## Tl2LiSbS4 in Fddd, no. 70
ML-r2SCAN meta-GGA results
Eg (r2SCAN, no SOC): 1.6 eV

## Cs3CF7 in P4/mbm, no. 127
ML-r2SCAN meta-GGA results
Eg (r2SCAN, no SOC): 6.0 eV

## KAuSe in Ccce, no. 68
ML-r2SCAN meta-GGA results
Eg (r2SCAN, no SOC): 2.3 eV

## Al3YTe6 in Pmm2, no. 25
ML-r2SCAN meta-GGA results
Eg (r2SCAN, no SOC): 1.2 eV